# Machine-learning estimates for possibly hypothetical materials (not first-principles results)

With ML-DFT (r2SCAN), we obtain for Na2CaO2 (space group P-3m1) an electronic dielectric constant of 3.01.
With ML-hybrid DFT (HSE06), we obtain for K3La(PO4)2 (space group P21/m) an electronic dielectric constant of 2.64.